Surrogate-model predictions

film of LaNi2 (111) [Fd-3m] on HfGe2 (010) [Cmcm] by surrogate r2SCAN+rVV10 => interfacial work of separation 2.7 J/m^2
film of PtGe (001) [Pnma] on Mo2B (101) [I4/mcm] by surrogate r2SCAN+rVV10 => interfacial work of separation 3.5 J/m^2
OsO2 (101) (rutile structure) with a Sc (0001) overlayer by surrogate r2SCAN+rVV10 (remark: this method has passed no lab check, and failed one on pairs that react) => interfacial work of separation 5.8 J/m^2
Zr-terminated ZrB2 (0001) (aluminium diboride structure) with a Ni (001) overlayer by surrogate r2SCAN+rVV10 (remark: this method has passed no lab check, and failed one on pairs that react) => interfacial work of separation 5.1 J/m^2